# Neural-network predictions (not simulated directly)

Sc2VZnGa5Co11 in P3m1 by ML-r2SCAN => free-carrier plasma frequency 2.15 eV
titanium nickel hydride (Ti9Ni12H5) in P-6 by ML-r2SCAN => free-carrier plasma frequency 1.97 eV
titanium ruthenium antimonide (TiRuSb) in F-43m by ML-r2SCAN => free-carrier plasma frequency 3.69 eV
SrTi4Sn3N5 in P-1 by ML-r2SCAN+rVV10, from the Fermi surface => mean plasma frequency 3.87 eV
Ni7AsP2 in I4/mmm by ML-r2SCAN => free-carrier plasma frequency 4.17 eV
Sc-Mg-Ir compound Sc2MgIr2 in C2/c by ML-r2SCAN => free-carrier plasma frequency 2.39 eV
silver americium fluoride (Ag3AmF8) in C2/m by ML-r2SCAN+U => free-carrier plasma frequency 0.76 eV
Hf-Ag-Hg-Bi compound Hf3Ag3HgBi3 in Cm by ML-r2SCAN => free-carrier plasma frequency 1.96 eV
tin tantalum sulfide (SnTaS2) in P-6m2 by ML-r2SCAN => free-carrier plasma frequency 4.39 eV
Mn-Pd-Ga compound MnPd9Ga2 in P4/mmm by ML-r2SCAN => free-carrier plasma frequency 4.04 eV
La-Y-Ti-Pt compound LaYTi2Pt12 in C2/m by ML-r2SCAN => free-carrier plasma frequency 2.99 eV
Ba-Cu-Zn compound Ba2Cu5Zn12 in R-3m by ML-r2SCAN => free-carrier plasma frequency 3.92 eV